Machine-learning estimates, not calculations

ML-estimated r²SCAN+rVV10 gives Pm-3n V3Si(111) on P63/mmc Be(0001) a work of separation of 3.62 J/m². ML-estimated r²SCAN+rVV10 gives Sc3InN(100) [Pm-3m] grown on Nb4AlC3(0001) [P63/mmc] a work of separation of 2.99 J/m². ML-estimated r²SCAN+rVV10 predicts that Cmcm YSi(001) on Fm-3m TbAs(100) has a work of separation of 1.31 J/m². ML-estimated r²SCAN+rVV10 gives MoSe2(0001) [P63/mmc] grown on ThOSe(001) [P4/nmm] a work of separation of 0.28 J/m². ML-estimated r²SCAN+rVV10 gives In(001) [I4/mmm] grown on PtAs2(110) [Pa-3] (remark: this method failed a lab check: work of separation) a work of separation of 1.82 J/m². ML-estimated r²SCAN+rVV10 gives W(100) [Pm-3n] grown on MnAs(10-11) [P63/mmc] a work of separation of 3.56 J/m². ML-estimated r²SCAN+rVV10 predicts that MnBi(10-10) [P63/mmc] grown on MgB2(10-10) [P6/mmm] has a work of separation of 2.42 J/m². ML-estimated r²SCAN+rVV10 predicts that NiAl(110) on KCl(001) (rock salt structure) (remark: this method failed a lab check: a work of adhesion's change between two substrates) has a work of separation of 0.34 J/m². ML-estimated r²SCAN+rVV10 predicts that Mo2N(001) [I41/amd] grown on Na(100) [Im-3m] has a work of separation of 1.08 J/m². ML-estimated r²SCAN+rVV10 gives CaCl2(010) [Pnnm] grown on AlInAs2(100) [P-4m2] [zincblende (110)] a work of separation of 1.03 J/m². ML-estimated r²SCAN+rVV10 gives Ag(001) in contact with Sb2O3(100) (remark: this method failed a lab check: a work of adhesion's change between two substrates) a work of separation of 0.45 J/m². ML-estimated r²SCAN+rVV10 predicts that ZrNi3(10-11) [P63/mmc] grown on TmOI(001) [P4/nmm] (remark: this method failed a lab check: work of separation) has a work of separation of 1.01 J/m². ML-estimated r²SCAN+rVV10 predicts that HgPo(100) [Fm-3m] grown on VTc(110) [Pm-3m] has a work of separation of 2.54 J/m². ML-estimated r²SCAN+rVV10 predicts that TiC(100) [Fm-3m] grown on HfH2(101) [I4/mmm] has a work of separation of 2.56 J/m². ML-estimated r²SCAN+rVV10 gives Fd-3m ZrMo2(110) on P-31c Ti3O(10-11) a work of separation of 4.17 J/m². ML-estimated r²SCAN+rVV10 gives Nb3Pt(100) [Pm-3n] grown on SiC(110) [F-43m] (remark: this method failed a lab check: work of separation) a work of separation of 3.98 J/m². ML-estimated r²SCAN+rVV10 predicts that V3Ge(100) [Pm-3n] grown on Pd3Sn(111) [Pm-3m] has a work of separation of 3.29 J/m². ML-estimated r²SCAN+rVV10 predicts that LuPd(111) [Pm-3m] grown on As2Se3(010) [P21/c] (remark: this method failed a lab check: work of separation) has a work of separation of 2.89 J/m². ML-estimated r²SCAN+rVV10 predicts that Rh(110) [Fm-3m] grown on YSi(010) [Cmcm] has a work of separation of 4.49 J/m². ML-estimated r²SCAN+rVV10 predicts that Ni(111) in contact with MoO2(−101) (remark: this method has passed no lab check, and failed one on pairs that react) has a work of separation of 1.81 J/m². ML-estimated r²SCAN+rVV10 predicts that Ti3AlN(110) [Pm-3m] grown on LaRh(111) [Cmcm] has a work of separation of 3.15 J/m². ML-estimated r²SCAN+rVV10 gives Fm-3m TiC(100) on P6/mmm TiB2(10-12) a work of separation of 4.19 J/m². ML-estimated r²SCAN+rVV10 predicts that Sc3InN(100) [Pm-3m] grown on LaOF(001) [P4/nmm] (remark: this method failed a lab check: work of separation) has a work of separation of 1.34 J/m². ML-estimated r²SCAN+rVV10 predicts that Fm-3m Co2FeAl(100) on P-4m2 InGaAs2(100) [zincblende (110)] (remark: this method failed a lab check: work of separation) has a work of separation of 2.64 J/m². ML-estimated r²SCAN+rVV10 predicts that V5Si3(101) [I4/mcm] grown on Nb5N6(0001) [P63/mcm] has a work of separation of 3.22 J/m². ML-estimated r²SCAN+rVV10 gives Immm RbO(011) on R-3m SmSI(0001) a work of separation of 0.31 J/m². ML-estimated r²SCAN+rVV10 predicts that Hf5Ge3(10-10) [P63/mcm] grown on ZrGe(110) [Pnma] has a work of separation of 3.84 J/m². ML-estimated r²SCAN+rVV10 predicts that RbCaF3(100) [Pm-3m] grown on BaBr2(100) [Pnma] has a work of separation of 0.43 J/m². ML-estimated r²SCAN+rVV10 predicts that Ba2MgWO6(100) [Fm-3m] grown on CaSnO3(010) [Pnma] has a work of separation of 2.69 J/m². ML-estimated r²SCAN+rVV10 gives Ni3Sn4(001) [C2/m] grown on Ca2PI(10-14) [R-3m] (remark: this method failed a lab check: work of separation) a work of separation of 0.95 J/m². ML-estimated r²SCAN+rVV10 gives Ni(111) in contact with TiO2-terminated SrTiO3(001) (remark: this method failed a lab check: a work of adhesion's change between two substrates) a work of separation of 1.55 J/m². ML-estimated r²SCAN+rVV10 predicts that Pnma Ni2Si(001) on Pnma CuSbS2(100) (remark: this method failed a lab check: work of separation) has a work of separation of 1.88 J/m².